| compound | functional | remark | predicted Tauc gap energy E_T [eV] |
|---|---|---|---|
| a-Si0.13Sb0.06Te0.61Se0.2 | ML-r2SCAN with HSE06's shift | a learned potential made the glass; this method failed a lab check | 0.78 |
| a-Zn0.5Si0.41W0.09O1.59 | ML-r2SCAN with HSE06's shift | a learned potential made the glass; this method failed a lab check | 4.39 |
| amorphous Al73Ba15Si12 oxide | ML-r2SCAN with HSE06's shift | a learned potential made the glass; this method failed a lab check | 5.82 |
| amorphous Si87Mo10Al3 oxide | ML-r2SCAN with HSE06's shift | a learned potential made the glass; this method failed a lab check | 4.87 |
| a-Nb0.52Si0.27Zn0.21O2.05 | ML-r2SCAN with HSE06's shift | a learned potential made the glass; this method failed a lab check | 4.40 |
| amorphous Si51B38Sr11 oxynitride with 59% N | ML-r2SCAN with HSE06's shift | a learned potential made the glass; this method failed a lab check | 4.77 |
| amorphous Sb30As4Te33S33 | ML-r2SCAN with HSE06's shift | a learned potential made the glass; this method failed a lab check | 0.90 |
| a-SiBOxNy (Si:B = 63:37, O:N = 68:32) | ML-r2SCAN with HSE06's shift | a learned potential made the glass; this method failed a lab check | 5.44 |
| a-ZrPSiOxNy (Zr:P:Si = 38:31:31, O:N = 70:30) | ML-r2SCAN with HSE06's shift | a learned potential made the glass; this method failed a lab check | 3.99 |
| a-Hf0.57Al0.33Si0.1O1.835 | ML-r2SCAN with HSE06's shift | a learned potential made the glass; this method failed a lab check | 5.74 |
| a-YBOxNy (Y:B = 75:25, O:N = 50:50) | ML-r2SCAN with HSE06's shift | a learned potential made the glass; this method failed a lab check | 3.39 |
| a-As–S (20 at.% As and 80 at.% S) | ML-r2SCAN with HSE06's shift | a learned potential made the glass; this method failed a lab check | 2.26 |
| a-AlSiOxNy (Al:Si = 82:18, O:N = 84:16) | ML-r2SCAN with HSE06's shift | a learned potential made the glass; this method failed a lab check | 5.26 |
| a-HfBaTaOxNy (Hf:Ba:Ta = 77:18:5, O:N = 85:15) | ML-r2SCAN with HSE06's shift | a learned potential made the glass; this method failed a lab check | 4.10 |
| a-As0.1Sb0.29Se0.61 | ML-r2SCAN with HSE06's shift | a learned potential made the glass; this method failed a lab check | 1.38 |
| amorphous Si86Ni14 oxynitride with 14% N | ML-r2SCAN with HSE06's shift | a learned potential made the glass; this method failed a lab check | 5.01 |
| amorphous Ga6Sb1Se93 | ML-r2SCAN with HSE06's shift | a learned potential made the glass; this method failed a lab check | 1.37 |
| a-Ga0.08Ge0.07As0.85 | ML-r2SCAN with HSE06's shift | a learned potential made the glass; this method failed a lab check | 0.95 |
| amorphous Si62B38 oxynitride with 85% N | ML-r2SCAN with HSE06's shift | a learned potential made the glass; this method failed a lab check | 4.41 |
| a-Si0.78Sr0.22O1.78 | ML-r2SCAN with HSE06's shift | a learned potential made the glass; this method failed a lab check | 6.53 |
| a-AlZrOxNy (Al:Zr = 77:23, O:N = 54:46) | ML-r2SCAN with HSE06's shift | a learned potential made the glass; this method failed a lab check | 3.82 |
| a-Ge0.06Te0.28S0.66 | ML-r2SCAN with HSE06's shift | a learned potential made the glass; this method failed a lab check | 1.13 |
| a-ZrHfLaOxNy (Zr:Hf:La = 36:33:31, O:N = 57:43) | ML-r2SCAN with HSE06's shift | a learned potential made the glass; this method failed a lab check | 3.20 |
| amorphous Si57S43 | ML-r2SCAN with HSE06's shift | a learned potential made the glass; this method failed a lab check | 1.98 |
| a-Sc0.55Al0.16B0.17Li0.12O1.38 | ML-r2SCAN with HSE06's shift | a learned potential made the glass; this method failed a lab check | 5.70 |
| a-Al0.35Hf0.34Si0.31O1.825 | ML-r2SCAN with HSE06's shift | a learned potential made the glass; this method failed a lab check | 5.99 |
| a-Al0.4Zr0.32Hf0.16Si0.12O1.8 | ML-r2SCAN with HSE06's shift | a learned potential made the glass; this method failed a lab check | 5.50 |
| amorphous Sb9Se91 | ML-r2SCAN with HSE06's shift | a learned potential made the glass; this method failed a lab check | 1.33 |
| a-YZrOxNy (Y:Zr = 82:18, O:N = 50:50) | ML-r2SCAN with HSE06's shift | a learned potential made the glass; this method failed a lab check | 3.00 |
| a-Ge0.61Te0.12Se0.22S0.05 | ML-r2SCAN with HSE06's shift | a learned potential made the glass; this method failed a lab check | 0.46 |
| a-Ti0.49Nb0.33Bi0.18O2.075 | ML-r2SCAN with HSE06's shift | a learned potential made the glass; this method failed a lab check | 3.88 |
| amorphous In11Ge12Te77 | ML-r2SCAN with HSE06's shift | a learned potential made the glass; this method failed a lab check | 0.62 |